Calculated results with some random noise added

Crystal  System  Functional  Distance of the +1/0 level below the conduction band [eV]
polar orthorhombic HfO2  nearest-neighbor pair of Ta in place of one Hf atom and a La_Hf substitution  approximate HSE06  5.22